Rough figures, taken from calculations and perturbed at random

ferroelectric orthorhombic hafnium oxide, N-for-O substitution neighboring interstitial H by approximate hybrid DFT (HSE06) → E_b for (N_{O}–H_{i})^2- from N_{O}^- + H_{i}^- (positive if bound) 0.35 eV
monoclinic zirconia, Mg hopping between interstitial positions, q=+2 by approximate hybrid DFT (HSE06) → three-dimensional migration energy 2.47 eV
HfZrO4 (space group Pc), Al on Hf's site next to Si on Hf's site, an ordered alloy by approximate hybrid DFT (HSE06) (remark: the host may rearrange around Al_Hf–Si_Hf(+1)) → E_b for (Al_{Hf}–Si_{Hf})^+ from Al_{Hf}^0 + Si_{Hf}^+ (positive if bound) 0.25 eV
α-alumina, Ti-for-Al substitution neighboring a Zr-for-Al substitution by approximate hybrid DFT (HSE06) → (2−/−) defect level above the top of the valence band 8 eV
4H-silicon carbide, B-for-C substitution neighboring a Ga-for-Si substitution by approximate hybrid DFT (HSE06) → (−/0) defect level above the top of the valence band 0.79 eV
wurtzite GaN (space group P63mc), B on Ga's site next to F on N's site by approximate hybrid DFT (HSE06) → E_b for E_F = E_v + E_g/2 (positive if bound) 1.45 eV
aluminum nitride (AlN), N-site vacancy neighboring interstitial H by approximate hybrid DFT (HSE06) (remark: the atom fills the vacancy) → E_b for (V_{N}–H_{i})^2+ from V_{N}^+ + H_{i}^+ (positive if bound) 1.42 eV
α-quartz silica, P-for-Si substitution neighboring a Zr-for-Si substitution by approximate hybrid DFT (HSE06) (remark: the host may rearrange around P_Si–Zr_Si(-1)) → (−/+) defect level above the top of the valence band 5.08 eV
β-gallium oxide, Be-for-Ga substitution neighboring a Zn-for-Ga substitution by approximate hybrid DFT (HSE06) → (2−/−) defect level above the top of the valence band 2.33 eV